ML estimates for materials that may not exist (not simulated directly):

Compound & Space group & Method & Average sound speed v$_{avg}$ [km s⁻¹] \\
\hline
Co$_6$Zn$_3$Ba$_3$Ge$_2$As & Immm & ML-DFT-r2SCAN & 2.4 \\
PdCoSrH$_2$ & I$\bar{4}$m2 & ML-DFT-r2SCAN & 2.6 \\
Eu3Sc3Mo2As6O26 & C2/c & ML-DFT-r2SCAN & 3.3 \\
Y2RuIn4 & P4/nmm & ML-DFT-r2SCAN & 2.7 \\